Surrogate-model predictions

crystal & symmetry & case & theory & result \\
\hline
SiC & - & Hf interstitial in charge state +1, 3C & ML-HSE06 & energy barrier for diffusion (excluding formation) 1.75 eV \\
zinc-blende InP & - & interstitially diffusing W carrying total charge 0 & ML-HSE06 & migration enthalpy 1.2 eV \\
HfO2 & Pca21 & mobile interstitial Au, q = +1, polar orthorhombic & ML-estimated r2SCAN & migration barrier 1.23 eV \\
GaN & P63mc & Fe hopping via vacancies, wurtzite, on Ga's site, paired with a vacancy of Ga, charge +2 & surrogate HSE06 & energy barrier for diffusion (excluding formation) 2.9 eV \\